glassy As51Sb49 / ML-r2SCAN with HSE06's shift (remark: a learned potential made the glass; this method failed a lab check) / estimated Tauc gap energy E_T 0.5 eV
In0.1875Al0.125Ga0.6875As–CdMgS (43.75% Cd) heterointerface on a (001) GaAs substrate / ML-HSE06 + spin-orbit coupling (remark: this method failed a lab check) / ΔE_c (Cd0.4375Mg0.5625S relative to In0.1875Al0.125Ga0.6875As) 0.0 eV
amorphous Sn51Ti49 oxide / ML-r2SCAN+rVV10 (remark: a learned potential made the glass) / energy of formation ΔE_f -2.5 eV atom⁻¹
Li10PbSi2O10 (P2_1/c) / ML-r²SCAN / average electron effective mass 1.5 mₑ
CoAl(110) on Ti2N(111) (anti-rutile structure) / ML-r2SCAN+rVV10 (remark: this method failed a lab check) / work of separation (WoS) 3.1 J/m²
octalithium stannate (Li8SnO6) (R-3) / ML-r²SCAN / shear modulus 67 GPa
MgPt9Zn2 (P4/mmm) / ML-r²SCAN / B_0 227 GPa
amorphous Mg30N29La26Zr15 oxide / ML-r2SCAN+rVV10 (remark: a learned potential made the glass) / E 88 GPa
Mg2U2Si3Ge (Cmmm) / ML-r²SCAN / B_0 80 GPa
InP–In0.25Al0.75P0.625Sb0.375 heterointerface on a (001) InP substrate / ML-HSE06 + spin-orbit coupling (remark: this method failed a lab check) / ΔE_v (InP relative to In0.25Al0.75P0.625Sb0.375) -0.4 eV
rhenium in aluminum at 400 K / ML-r²SCAN / ΔG_seg at grain boundaries -0.3 eV
P2ThSe4 (P31) / ML-r2SCAN+rVV10 / B_0 22 GPa